crystal & symmetry & theory & bulk elastic modulus [GPa] \\
\hline
hexagonal Nb$_{4}$FSnN$_{2}$ & #187 & ML-r²SCAN & 189 \\
Ti7Se6N2 & Fm-3m & ML-r²SCAN & 109 \\
tetragonal CuIrNb$_{2}$ & #99 & ML-r²SCAN & 218 \\
tetragonal Mn$_{3}$FeB$_{4}$Rh & #141 & ML-r²SCAN & 220 \\
monoclinic TiRuW$_{2}$P$_{4}$ & #15 & ML-r²SCAN & 200 \\
Ba2Ni7In & P-4m2 & ML-r²SCAN & 68 \\
tetragonal AuRb$_{2}$Br$_{5}$ & #123 & ML-r2SCAN+rVV10 & 15.3 \\
orthorhombic HfGdRbO$_{4}$ & #63 & ML-r²SCAN & 106 \\